# Output of a DFT surrogate for materials that may not exist (not calculations)

UBr₃F (C2/m, no. 12) by ML-r2SCAN meta-GGA -> electronic dielectric permittivity ε$_{el}$ (r2SCAN meta-GGA) 3.97
Sn5O2F10 (Pc) by ML-r2SCAN meta-GGA -> isotropic average of the lattice thermal conductivity tensor at 300 K without isotopic disorder (phonon Boltzmann equation, r2SCAN meta-GGA) 0.84 W/m·K
amorphous B73N20Si7 at 2.335 g/cm³ by ML-r2SCAN+rVV10 (remark: a learned potential made the glass) -> elastic modulus (E) 259 GPa
monoclinic EuGd$_{2}$ZnO$_{5}$(10$\bar{2}$) (P2$_{1}$/c) by ML-r2SCAN meta-GGA -> specific surface energy 1.00 J/m^2
crystalline Ir$_{3}$Os/Al$_{2}$O$_{3}$ gate stack, interfacial oxygen 4.5 nm⁻² by ML-r2SCAN meta-GGA (remark: a learned potential made the glass; this method failed a lab check) -> WF_eff 5.98 eV
AgSbTeO6 (P-31c) by ML-r2SCAN meta-GGA -> hole eff. mass 2.04 m₀
TiN3 (P6322), (10-12) surface by ML-r2SCAN meta-GGA -> ΔE_H$_{2}$O* (r2SCAN) -0.74 eV
monoclinic Na$_{2}$Cr$_{2}$TiS$_{6}$ (C2/m) by ML-DD-RSH-CAM with spin-orbit coupling -> predicted E$_{g}$ 2.13 eV
orthorhombic Cu$_{3}$As (Pmmn) by ML-r2SCAN meta-GGA -> average linear thermal expansion coefficient at 300 K 23.1 ppm/°C
amorphous Ca0.6Zr0.4O1.02N0.25 on Si by ML-r2SCAN with hybrid band edges (remark: a learned potential made the glass; this method failed a lab check) -> conduction band offset ΔE$_{c}$ (positive if lower in Si) 1.18 eV
orthorhombic La$_{3}$Cu$_{4}$Pd$_{4}$(011) (Immm) by ML-r2SCAN meta-GGA -> WF 3.01 eV
Co2Si3P (P-4m2) by ML-r2SCAN meta-GGA -> Drude plasma frequency 5.26 eV
melt-quenched amorphous 62.7TiO$_{2}$-29.3Ta$_{2}$O$_{5}$-4Nb$_{2}$O$_{5}$-4BaO (mol%) by ML-r2SCAN+rVV10 (remark: a learned potential made the glass) -> energy of formation from the elements -3.15 eV atom⁻¹
monoclinic MgCd$_{2}$ZnTe$_{4}$ (C2) by ML-r2SCAN+rVV10 -> isotropic average of the lattice thermal conductivity tensor at 300 K without isotopic disorder (phonon Boltzmann equation, r2SCAN meta-GGA) 4.4 W/m·K
Co5Cu3Al7Sn (Cm), neutral Co vacancy, Co-rich by ML-r2SCAN meta-GGA -> energy of formation 0.39 eV
triclinic La$_{8}$Hf$_{2}$Mg$_{6}$Al$_{2}$Ge$_{3}$ (P$\bar{1}$) by ML-r2SCAN meta-GGA -> heat of formation -0.38 eV atom⁻¹
tetragonal ordered CdTe$_{0.75}$Se$_{0.25}$ (I$\bar{4}$2m), temperature: 300 by ML-r2SCAN meta-GGA -> isotropic average of the lattice thermal conductivity tensor at 300 K without isotopic disorder (phonon Boltzmann equation, r2SCAN meta-GGA) 4.1 W/m·K
orthorhombic LaAuRuO$_{4}$ (Pbam) by ML-r2SCANh -> total (electronic + ionic) dielectric constant 17.2
MoSi$_{2}$ (001) (molybdenum disilicide type)–Cr (110) interface by ML-r2SCAN+rVV10 (remark: this method failed a lab check) -> work of interfacial separation per unit area 4.22 J/m^2
single-layer SnSe$_{2}$/Os (0001) interface by ML-r2SCAN+rVV10 with HSE06 band edges (remark: this method failed a lab check) -> Schottky barrier to the conduction band 0.32 eV
orthorhombic Rb$_{2}$ZnSnO$_{4}$ (Pca2$_{1}$) by ML-HSE06 hybrid DFT -> electronic dielectric constant 2.99
rhombohedral K$_{3}$Tl$_{5}$I$_{8}$ (R$\bar{3}$m) by ML-r2SCAN+rVV10 -> predicted E$_{g}$ 2.94 eV
hexagonal Zr$_{2}$Cu$_{3}$Zn (P6$_{3}$/mmc) by ML-r2SCAN meta-GGA -> compression modulus 132 GPa
melt-quenched amorphous Ta$_{5}$As$_{29}$Te$_{23}$Se$_{43}$ by an ML model of a learned potential -> mass density ρ$_{m}$ 4.76 g/cc